ZrH on c-BN(001); ML-r2SCAN with HSE06 band edges (remark: this method failed a lab check); n-SBH: 3.14 eV
cubic Ag(100) on an orthorhombic PdS2(001) substrate; ML-r2SCAN+rVV10 (remark: this method failed a lab check); work of separation W_sep: 0.95 J/m2
Pnma Co2Si(001) on P63/m Ba4Ta2O9(0001); ML-r2SCAN+rVV10 with HSE06 band edges (remark: this method failed a lab check); n-SBH: 3.89 eV
Cs3VO(GeO3)(O2)2 [Cm], at 300 K; ML-r²SCAN; lattice thermal conductivity κ_pure of isotopically pure material: 0.68 W m-1 K-1
monoclinic AsBaO6Sb [P21/c, no. 14]; ML-r²SCAN; K_0: 71 GPa
Immm V3B4(001) on P63/mmc Ti2AlC(0001); ML-r2SCAN+rVV10 (remark: this method failed a lab check); work of separation W_sep: 4.59 J/m2
62SiO2·38ZrO2 glass; ML-r²SCAN (remark: a learned potential made the glass); ε_s: 8.1
cubic trifluorosulfonium tetrafluoroborate ((SF3)(BF4)) [F23, no. 196], temperature: 300 K; ML-r²SCAN; lattice thermal conductivity κ_pure of isotopically pure material: 0.63 W m-1 K-1